Predictions of a model fitted to DFT (not calculations)

When Ni(001) on BeAl2O4(101) (olivine structure) is calculated with ML-r2SCAN+rVV10 with HSE06 band edges, the electron barrier is 4.6 eV.